## Al6HfMg2Ta6 in Immm, no. 71
ML-r²SCAN results
ωp: 2.9 eV

## MgFeIn in P21/c
ML-r²SCAN results
ωp: 2.7 eV

## Al11LaNi in C2/m, no. 12
ML-r²SCAN results
ωp: 5.9 eV

## Al3MnRh4 in Pmmm, no. 47
ML-r2SCAN, from the Fermi surface results
average Drude plasma frequency: 3.8 eV

## Ca8Cu2Mg in C2/m, no. 12
ML-r²SCAN results
ωp: 2.8 eV

## KZr3O2N2 in P63mc
ML-r²SCAN results
ωp: 3.8 eV

## LiMoNb4Pt2Ta4 in P-3m1, no. 164
ML-r²SCAN results
ωp: 3.6 eV

## InLa2Pt2 in P4/mbm, no. 127
ML-r²SCAN results
ωp: 3.8 eV

## H4Li2Pd in P6/mmm, no. 191
ML-r²SCAN results
ωp: 5.3 eV

## CaGeLaMgZn20 in P63/mmc, no. 194
ML-r²SCAN results
ωp: 4.1 eV

## ZnRh5Ge2 in Immm
ML-r²SCAN results
ωp: 4.1 eV

## NiRuSi in Pnma, no. 62
ML-r²SCAN results
ωp: 2.9 eV

## Ag11Pd2Zn7 in P4/mmm, no. 123
ML-r²SCAN results
r2SCAN plasma frequency: 7.3 eV

## Al2C8Hf5Sc3Y4 in P4/mmm, no. 123
an ML model of the bands' velocities (r2SCAN, with PBEsol's spin-orbit correction) results
r2SCAN plasma frequency: 2.3 eV

## CuIn4Li3Mg2Pd3 in Pmm2, no. 25
ML-r²SCAN results
ωp: 6.4 eV

## C2NiTb in Amm2, no. 38
ML-r²SCAN results
ωp: 3.3 eV